Machine-learning estimates, not calculations

| Formula | Theory | Remark | Work of separation [J/m²] |
|---|---|---|---|
| cubic NbIr3 (100)/orthorhombic CsPbBr3 (010) junction | ML-predicted r2SCAN+rVV10 | this method failed a lab check: work of separation | 1.65 |
| hexagonal TiB2 (10-11)/cubic Cr3Si (100) junction | ML-predicted r2SCAN+rVV10 | - | 4.03 |